compound & symmetry & method & spin polarisation of current [%] \\
\hline
As2RhV & Pmma & ML-DFT (r2SCAN) & -7 \\
Ni3RhTi2 & I-4m2 & ML-DFT (r2SCAN) & 4 \\
AlCr4Mn & P4/mmm & ML-DFT (r2SCAN) & 50 \\
Fe3Ga2Co & P4/mmm & ML-DFT (r2SCAN) & 65 \\
AsBa2Cu3Fe4 & P-4m2 & ML-DFT (r2SCAN) & 35 \\
Cd3CoZn2 & P4/mmm & ML-DFT (r2SCAN) & 55 \\
Au2FeNi5 & Pbam & ML-DFT (r2SCAN) & 72 \\
Co2RhTi3 & P4/mmm & ML-DFT (r2SCAN) & 27 \\
BRe3 & Pnma & ML-DFT (r2SCAN) & -2 \\
Cu6IrO8 & F222 & ML-r2SCAN+U & -53 \\
CoCu5Sn2Y14 & Immm & ML-DFT (r2SCAN) & -2 \\
PtRh3V2 & Cmmm & ML-DFT (r2SCAN) & 5 \\